All results below come from a machine-learned surrogate that estimates what the named method would give; none is a calculation or measurement. Some random noise has been added.

ML-predicted r2SCAN puts the relaxed separation energy per unit area for the Cr(110)/LaOBr(001) (matlockite structure) stack with a sheet density of 1.2e15 Cr atoms per cm² between the layers (remark: not checked against measurements) at 0.38 J/m².
System: a complex of As substituting for Mo and Mn at a site normally held by Te at nearest-neighbour separation in monolayer MoTe2; functional: ML-predicted HSE06; pair binding energy (energy of the isolated neutral defects minus that of the neutral pair): 1.6 eV.
For an extra Nb atom between lattice sites with a single W atom replacing Al as its nearest neighbour in α-Al2O3, we find the ML-predicted HSE06 pair binding strength (energy by which the neutral pair lies below its separate neutral constituents) to be 3.5 eV.
With the ML-predicted HSE06 functional, the defect-pair binding energy (all species neutral, positive for attraction) for the Zr interstitial directly beside one O atom in place of a host Si atom in SiGe (F-43m) works out to 3.2 eV.
The ML-predicted r2SCAN relaxed interfacial work of separation for a layer of Cr(110) on a substrate of TaN(110) (rock salt structure) with an amount of O equivalent to 1/3 ML sandwiched between them (remark: not checked against measurements) is 2.5 J/m2.
ML-predicted r2SCAN puts the best-site segregation energy (interface minus semiconductor interior) for Se at a site normally held by Si at the interface that SiGe(110) forms with W (bcc) (remark: an idealized interface) at -2.4 eV.
For the Nb-on-Ge substitution adjacent to an interstitial vanadium atom in germanium, ML-predicted HSE06 gives the binding energy (cost of moving the two defects far apart, all species neutral) as 2.0 eV.
Q: What is the ML-predicted r2SCAN interface segregation energy (lowest-energy interface site minus semiconductor bulk site) for the Be-on-Ge substitution at the Ge(111) face beneath a layer of Gd5Si3 (relaxed from COD 1533596) (remark: an idealized interface)? A: -1.0 eV.
Question: For C at an interstitial site at an interface site in the Sn (white tin)/Si(001) stack (remark: an idealized interface), what is the bulk-to-interface segregation energy in ML-predicted r2SCAN? Answer: about -0.3 eV.
With the ML-predicted HSE06 functional, the pair stabilization energy (energy saved by combining two neutral defects into a neutral complex) for Li at a site normally held by Sr paired with an extra C atom between lattice sites at nearest-neighbour distance in tetragonal SrTiO3 works out to 2.59 eV.
For a system consisting of a vacancy decorated with two S and two Ga on adjacent substitutional sites in germanium (remark: all defects neutral), the ML-predicted HSE06 total cluster binding energy is 5.85 eV.
Question: For the Nb/Ge(001) interface with the Pt interstitial (remark: an idealized interface), what is the segregation energy (energy change on moving the dopant from inside the semiconductor to its most stable interface site) in ML-predicted r2SCAN? Answer: -2.3 eV.
The total cluster binding energy for the vacancy-centred AlC3V cluster in silicon (remark: all defects neutral), according to ML-predicted HSE06, is 2.5 eV.
The ML-predicted r2SCAN prediction for the segregation energy (dopant energy at the best interface site minus that inside the semiconductor) of Ni at an interstitial site at the buried interface of Na (bcc)-covered SiGe(110) (remark: an idealized interface) is -0.85 eV.
The value we adopt for the ML-predicted r2SCAN+rVV10 relaxed work of adhesion of an overlayer of Pb(001) on TaN(110) (rock salt structure) with Cr at 1.56 monolayer coverage at the buried interface (remark: this method has passed no lab check, and failed one on pairs that react) is 2.12 J/m2.
Next is Pt at an interstitial site and a single Hf interstitial side by side in quartz-type GeO2, where ML-predicted HSE06 puts the neutral binding energy (referenced to the two isolated neutral defects, positive if pairing is favoured) at 1.3 eV.
